Estimated by a model fitted to DFT

{"compound": "Pm3̄m ErMg(110)/Fm3̄m ZrB₁₂(110) interface", "method": "ML-predicted r2SCAN+rVV10", "work of separation W_sep [J/m2]": 4.17}
{"compound": "R3m NiS(10-11) on P6/mmm TaB2(10-11)", "method": "ML-predicted r2SCAN+rVV10", "work of separation W_sep [J/m2]": 2.12}